Values estimated by a neural network for known or invented materials (not calculations)

crystal; symmetry; case; theory; valence band maximum below the vacuum level [eV]
CdAl2As2Te; P3m1, no. 156; (11-20) face; ML-r2SCAN+rVV10; 5.39
CdAs4O11; C2/m, no. 12; (1 0 0) face; ML-r2SCAN; 8.34